Estimates, from a fitted model

# ML-estimated elastic stiffness c_33 [GPa]
hexagonal NiN6 (P6/mmm): 63
O5Ge1.2Al1.8: 344
Tl3AsTe2.4S0.6: 31.5
ZnNi2F6: 187
Cu0.04Tl0.96AlSe2: 90
Mg0.029Hf0.029Al0.471Ga0.471N: 346
hexagonal Mg0.056Hf0.056Al0.8791Ga0.0089N (P63mc): 333
Ga0.8Y0.2N: 271
InC: 162
Li4W3O9: 201
C6O: 80
I41/a NaTmF4: 137
MoN6: 43.7
BaPtAl: 73
K6ZnO4: 74
TmFeAl: 158
Mg0.035Zr0.035Al0.0465In0.8835N: 224
P42/mnm MnH1.38F0.62: 135
Na3La4As3O15: 180
Nd6SeO12: 246
Na2ErSc4Au3: 83
Zr0.9Y0.1B2: 415
LuZn2: 119
Ca0.029Hf0.029Al0.6594In0.2826N: 295